These calculated values have been blurred a little, so none is exact

Compound & Symmetry & System & Theory & Remark & Result \\
\hline
diamond-cubic Ge & - & As_Ge substitution next to carbon substituting for germanium & approximate HSE06 & - & 0/-1 charge-state transition energy above the VBM 0.27 eV \\
α-quartz SiO2 & - & 1NN complex of substitutional Zr on the Si site with C on the O sublattice & approximate HSE06 & C_O–Zr_Si(+2) may not be converged; the host may rearrange around C_O–Zr_Si(+1) & location of ε(+2/+1) above the valence band edge 2.34 eV \\
hafnon, HfSiO4 & - & Ti substituting for Hf beside N substituting for O & approximate HSE06 & - & (+3/+2) level measured from the valence band maximum 1.34 eV \\
zircon (ZrSiO4) & - & vacancy of O next to a vacancy of Si & approximate HSE06 & v_O–v_Si can rearrange into a lower defect & -2/-3 ionization level above the VBM 5.49 eV \\
wurtzite AlN & - & nearest-neighbor pair of Si on the Al site and Be on the Al site & approximate HSE06 & - & (+1/0) level measured from the valence band maximum 0.86 eV \\
rutile TiO2 & - & complex of an Al_Ti substitution and a hydrogen interstitial & approximate HSE06 & sensitive to the host's soft mode & energy of the 0/-1 transition above the valence band top 3.78 eV \\
cubic ZnTe & - & nearest-neighbor pair of a vacancy on the Zn site and N replacing a Te atom & approximate HSE06 & N_Te–v_Zn(+2) can rearrange into a lower defect; the host may rearrange around N_Te–v_Zn(+2); N_Te–v_Zn(+1) can rearrange into a lower defect; the host may rearrange around N_Te–v_Zn(+1); N_Te–v_Zn can rearrange into a lower defect & location of ε(+2/+1) above the valence band edge -0.11 eV \\
monoclinic ZrO2 & - & complex of Ti substituting for Zr and a V_O vacancy & approximate HSE06 & - & ε(+2/+1) above the valence band maximum 3.38 eV \\
monoclinic HfO2 & - & Ca_Hf-Sc_Hf complex & approximate HSE06 & the host may rearrange around Ca_Hf–Sc_Hf(0); the host may rearrange around Ca_Hf–Sc_Hf(-1) & thermodynamic charge transition level (0/-1) from the valence band 0.7 eV \\
wurtzite ZnO & - & 1NN complex of a single N atom replacing O with substitutional N on the O site & approximate HSE06 & - & thermodynamic charge transition level (+2/-1) from the valence band 1.37 eV \\
sinoite (Si2N2O) & - & F_O-F_O pair & approximate HSE06 & - & transition level for 0/-2 relative to the VBM 4.57 eV \\
β-Si3N4 & P63/m & vacancy on the nitrogen site & approximate HSE06 & - & transition level above valence band (+1/0) 3.5 eV \\
α-Al2O3 & - & extra, interstitial O atom next to an O atom at an interstitial site & approximate HSE06 & O_i–O_i(-4) may not be converged & thermodynamic -2/-4 level above the valence band 4.59 eV \\
CuAu-I ordered InGaAs2 & P-4m2 & 1NN complex of Zn at a site normally held by Ga with a single Ga vacancy, an ordered alloy & approximate HSE06 & Zn_Ga–v_Ga(-1) can rearrange into a lower defect; Zn_Ga–v_Ga(-2) is lower with its parts further apart; the host may rearrange around Zn_Ga–v_Ga(-2); Zn_Ga–v_Ga can rearrange into a lower defect & position of the -1/-2 level above the VBM -0.01 eV \\
rutile SnO2 & - & Ca on Sn's site & approximate HSE06 & - & transition level above valence band (-1/-2) 1.4 eV \\
InGaZnO4 & P2/m & nearest-neighbour configuration of the In monovacancy and a vacancy left by a missing O atom, an ordered alloy & approximate HSE06 & - & E(0/-1) − E_VBM 1.48 eV \\